Surrogate-model predictions

ZrTe5(021) (Cmcm)/BaSb2O6(10-11) (P-31m)
functional: estimated r²SCAN+rVV10
remark: this method failed a lab check: work of separation
work of separation W_sep: 0.22 J m⁻²

Re(0001)/Ti-terminated Ti2AlN(0001) stack
functional: estimated r²SCAN+rVV10
remark: this method has passed no lab check, and failed one on pairs that react
work of separation W_sep: 5.55 J m⁻²

Ir3Ge7(100) (Im-3m)/Cu2CdSiTe4(001) (I-42m)
functional: estimated r²SCAN+rVV10
remark: this method failed a lab check: work of separation
work of separation W_sep: 1.1 J m⁻²

ZrO2(100) (Pca21)/Xe(111) (Fm-3m)
functional: estimated r²SCAN+rVV10
work of separation W_sep: 0.22 J m⁻²

Pnma ZrGe(010) on Fm-3m Cu(100)
functional: estimated r²SCAN+rVV10
work of separation W_sep: 2.72 J m⁻²

TbN(100) (Fm-3m)/Bi2GeO5(100) (Cmc21)
functional: estimated r²SCAN+rVV10
work of separation W_sep: 1.49 J m⁻²

MnAl(001) (P4/mmm)/KPrTe2(0001) (R-3m)
functional: estimated r²SCAN+rVV10
remark: this method failed a lab check: work of separation
work of separation W_sep: 0.35 J m⁻²

P-6m2 WC(10-11) on Cmcm CrB(111)
functional: estimated r²SCAN+rVV10
work of separation W_sep: 4.3 J m⁻²